Please note that all values here are machine-learned estimates of the indicated method's results, not actual calculations or measurements. Some random noise has been added.

Next is substitutional In where BaGe (relaxed from COD 2311050) meets Si(111) (remark: an idealized interface), where ML-r2SCAN puts the best-site segregation energy at about -1.3 eV.
Evaluating the binding energy (separated minus paired, all defects neutral) for Na on a host lattice site immediately neighbouring a single Sn atom replacing Si in Si with ML-HSE06 gives 0.76 eV.
For the Pt(111)-on-rutile-type GeO2(101) interface carrying P impurities at 2.2e14 cm⁻² (remark: this method failed a lab check: a work of adhesion's change between two substrates), we find the ML-r2SCAN+rVV10 relaxed separation work to be 0.84 J/m2.
The ML-r2SCAN+rVV10 prediction for the impurity-modified work of separation of the AgMg(110)/Si-ended Ti3SiC2(0001) (312 MAX structure) interface after the addition of 13.4 atoms of N per square nanometre (remark: this method has passed no lab check, and failed one on pairs that react) is 1.2 J/m2.
Note that the ML-r2SCAN interface segregation energy (lowest-energy interface site minus semiconductor bulk site) for Be at a site normally held by Si at the plane of contact between Sc and Si(001) (remark: an idealized interface) is -2.39 eV.
Method: ML-HSE06; property: defect-pair binding energy (all species neutral, positive for attraction); structure: As on the W sublattice immediately neighbouring the Fe_W substitutional defect in WSe2 (P63/mmc); value: 0.8 eV.
What does ML-HSE06 give for the pair stabilization energy (energy saved by combining two neutral defects into a neutral complex) of Y at a site normally held by Zn adjacent to F on the Se sublattice in zinc-blende ZnSe? 0.99 eV.
Density functional theory with ML-r2SCAN puts the dopant segregation energy for a single S interstitial at the interface of amorphous B0.9Hf0.1O1.55 on Si(001) (remark: an idealized interface; a learned potential made the glass) at -2.3 eV.
Method: ML-HSE06; property: neutral-state binding energy; structure: a single Cr interstitial and Nb occupying one Ge site side by side in SiGe (F-43m); value: 2.3 eV.
